Machine-learning estimates, not calculations

We ran ML-estimated HSE06 on a complex of W substituting for Si and an extra, interstitial C atom in 4H-SiC and found that its binding energy (positive if they attract) (W_Si(0) + C_i(0) → W_Si–C_i(0)) is 2.53 eV. When the nearest-neighbour configuration of La on the Zr sublattice and Zn on the Zr sublattice in monoclinic ZrO2 is calculated with ML-estimated HSE06, the binding energy of the pair in charge state -1 is 1.24 eV. When Si on O's site next to Ti on Be's site in wurtzite BeO is calculated with ML-estimated HSE06, the fixed-charge binding energy (q = -4) is 0.46 eV. When C on Ge's site next to interstitial H in zinc-blende SiGe (an ordered alloy) is calculated with surrogate HSE06, the binding energy of the pair in charge state 0 is 1.34 eV. We ran ML-predicted HSE06 on Mo occupying one W site next to one Na atom in place of a host W atom in bulk 2H-WS2 and found that its binding energy (positive if they attract) (between neutral defects) is 0.09 eV. We ran ML-estimated HSE06 on the N_O substitutional defect and B substituting for Ge on neighbouring sites in α-quartz GeO2 in P3121 and found that its pair binding energy at total charge +1 is 2.67 eV. We ran estimated HSE06 on a selenium dopant on a nitrogen site adjacent to interstitial vanadium in w-aluminium nitride and found that its E_bind for Se_N^{+1} + vanadium_i^{+1} -> (Se_N-vanadium_i)^{+2} (energy cost of separating the pair) is -0.29 eV. When Ti at a site normally held by Si as a nearest neighbour of a single Sc atom replacing Si in beta-Si3N4 in P63/m is calculated with ML-predicted HSE06, the pair binding energy (Sc_Si(0) + Ti_Si(0) → Sc_Si–Ti_Si(0)) is 0.17 eV. We ran ML-HSE06 on a complex of a Cu interstitial and interstitial N in hexagonal La2O3 and found that its energy lowering upon pairing, Cu_i(+2) + N_i(+1) → Cu_i–N_i(+3) is 0.17 eV. We ran ML-estimated HSE06 on a complex of an O_F substitution and substitutional Si on the Ca sublattice in CaF2 in Fm-3m and found that its complex binding energy with E_F at the conduction band's bottom is -0.12 eV. When a complex of arsenic replacing an oxygen atom and a Ge_Zn substitution in wurtzite ZnO is calculated with ML-estimated HSE06, the stabilization energy of the pair in As_O(-1) + Ge_Zn(+2) → As_O–Ge_Zn(+1) is 1.79 eV. We ran ML-predicted HSE06 on substitutional Mo on the Ga site and Fe on the Ga sublattice side by side in β-Ga2O3 in C2/m and found that its binding energy (positive if they attract) (Fe_Ga(-1) + Mo_Ga(0) → Fe_Ga–Mo_Ga(-1)) is 0.05 eV. We ran surrogate HSE06 on the Cr interstitial next to an extra Cu atom between lattice sites in silicon and found that its binding energy, neutral complex from neutral partners is 0.66 eV. We ran ML-estimated HSE06 on the 1NN complex of one K atom in an interstitial position with I occupying one O site in monoclinic HfO2 and found that its energy lowering upon pairing, I_O(-1) + K_i(-1) → I_O–K_i(-2) is 0.48 eV. When a complex of I substituting for O and a H atom at an interstitial site in ceria (CeO2) in Fm-3m is calculated with ML-estimated HSE06, the binding energy (positive if they attract) (between neutral defects) is 0.88 eV. When the nearest-neighbour pair of Cd occupying one Si site and substitutional As on the O site in HfSiO4 in I41/amd is calculated with surrogate HSE06, the complex binding energy with E_F at the valence band's top is 3.82 eV. We ran estimated HSE06 on an interstitial Li atom directly beside substitutional P on the Ga site in wurtzite GaN and found that its complex binding energy, P_Ga(+2) + Li_i(+1) → P_Ga–Li_i(+3) is -0.9 eV. When a complex of silicon at an oxygen site and a missing titanium atom in rutile TiO2 in P42/mnm is calculated with surrogate HSE06, the binding energy with the Fermi level at the host's own trapped hole's level is 0.3 eV. When a single In atom replacing Hf next to In substituting for Hf in HfZrO4 in Pc (an ordered alloy) is calculated with surrogate HSE06, the binding energy (positive if they attract) (In_Hf(-1) + In_Hf(-1) → In_Hf–In_Hf(-2)) is -0.12 eV. We ran surrogate HSE06 on C on Al's site next to Li on Al's site in α-Al2O3 and found that its fixed-charge binding energy for C_Al(+1) + Li_Al(-1) → C_Al–Li_Al(0) is 1.65 eV. When an interstitial H atom immediately neighbouring B occupying one C site in cubic diamond (C) is calculated with ML-predicted HSE06, the binding energy of the complex formed via B_C(-1) + H_i(+1) → B_C–H_i(0) is 2.07 eV. When a complex of boron at an indium site and a Cu_In substitution in ZB InP is calculated with surrogate HSE06, the neutral complex dissociation energy is 0.09 eV. We ran ML-predicted HSE06 on the first-neighbour pair formed by Zn substituting for Si and one As atom in place of a host Si atom in alpha-quartz SiO2 in P3221 and found that its binding energy of the neutral pair is 4.25 eV. When C on As's site next to La on Al's site in B3 AlAs is calculated with ML-estimated HSE06, the binding energy of the neutral pair is 0.46 eV.